# Output of a DFT surrogate for materials that may not exist (not first-principles results)

NaIrSeS (P3m1), S vacancy; ML-HSE06 (remark: further charges may be stable); transition level above valence band (+1/0) 0.25 eV
GdGa3O6 (Cmc21); ML-r2SCAN+rVV10; estimated band gap 3.40 eV
orthorhombic rhodium nickel gallium arsenide RhNiGaAs (Pmn21, #31); ML-r2SCAN; formation energy -0.48 eV per atom
triclinic RbTmTl2CrO6 (P1, #1); ML-r2SCAN; bulk modulus 36.3 GPa
WSi2(001)/tetragonal ZrO2(001); ML-r2SCAN+rVV10 with HSE06 band edges (remark: this method failed a lab check); electron barrier 1.05 eV
CaPt3P2 (C2/m); ML-r2SCAN; plasma frequency 2.73 eV
Cu5InSi2Se8 (C2); ML-r2SCAN; hole mass 0.81 m_e
orthorhombic cadmium beryllium selenide CdBeSe2(2 1 0) slab (Pmc21, #26); ML-r2SCAN; ionization energy 6.07 eV
amorphous SiO2/HfO2 with a mixed-oxide dipole layer (50% Ga, 50% In, 10.9×10¹⁴ cations/cm²); ML-r2SCAN (remark: a learned potential made the glass; this method failed a lab check; the HfO2 is largely crystalline); threshold shift -0.037 V
amorphous SrO–SiO2–Sc2O3 (47.3 mol% SrO, 42.9 mol% SiO2, 9.9 mol% Sc2O3); ML-r2SCAN (remark: a learned potential made the glass); static dielectric constant 10.6
monoclinic magnesium lead oxide Mg5Pb4O9 (Cc, #9); ML-r2SCAN; shear modulus 32.9 GPa
amorphous Ta2O5–Al2O3–In2O3 (65 mol% Ta2O5, 19 mol% Al2O3, 16 mol% In2O3); ML-r2SCAN+rVV10 (remark: a learned potential made the glass); density 6.95 g/cm³